Surrogate-model predictions

According to ML-estimated hybrid DFT (HSE06), B$_\text{i}$ diffusion in bulk 2H-WSe$_{2}$ [P6$_{3}$/mmc, No. 194] (q = -1) has a migration barrier of 1.26 eV. According to ML-predicted hybrid DFT (HSE06), a complex of a N interstitial defect and substitutional Nb on the Al site in theta-Al$_{2}$O$_{3}$ has a binding energy (positive if they attract) (between neutral defects) of 2.82 eV. According to ML-predicted DFT (r2SCAN), Hf$_\text{i}$ diffusion in tetragonal ZrO$_{2}$ [P4$_{2}$/nmc, No. 137] (q = +2) has a migration barrier of 2.39 eV. At the estimated hybrid DFT (HSE06) level, a complex of a vanadium interstitial defect and substitutional Ti on the Mg site in periclase (MgO) shows a binding energy (positive if they attract) (Ti_Mg(0) + vanadium_i(0) + e⁻ → Ti_Mg–vanadium_i(-1)) of 1.16 eV. At the ML-estimated hybrid DFT (HSE06) level, W on Hf's site next to W on Hf's site in monoclinic HfO2 [P21/c] shows a binding energy (positive if they attract) (W_Hf(+1) + W_Hf(+1) → W_Hf–W_Hf(+2)) of 0.09 eV. According to ML-hybrid DFT (HSE06), a complex of substitutional In on the Ga site and substitutional Cu on the Ga site in β-Ga$_{2}$O$_{3}$ [C2/m, No. 12] (remark: shallow levels aren't counted) has a transition level below conduction band (+1/0) of 3.61 eV. According to ML-hybrid DFT (HSE06), a complex of substitutional Sn on the C site and substitutional N on the C site in 4H-SiC has a binding energy (positive if they attract) (Fermi level at the valence band's top) of -0.36 eV. According to surrogate DFT (r2SCAN), Sc migration by the interstitial mechanism in La2O3 [P-3m1] (hexagonal, charge +3) has a migration barrier of 1.35 eV.